- Cu3Au(111) deposited on ZrO2(−111) (baddeleyite structure): ML-r2SCAN+rVV10 with HSE06 band edges electron Schottky barrier 1.62 eV
- Ta(110) deposited on Si-terminated La2SiO5(010) (X1 oxyorthosilicate type): ML-r2SCAN+rVV10 with HSE06 band edges electron Schottky barrier 1.71 eV
- Sb(0001) deposited on WO3(−101) (monoclinic tungsten trioxide type): ML-r2SCAN+rVV10 with HSE06 band edges electron Schottky barrier 0.15 eV
- In(101) on La2SiO5(100) (X1 oxyorthosilicate structure): ML-r2SCAN+rVV10 with HSE06 band edges electron Schottky barrier 2.25 eV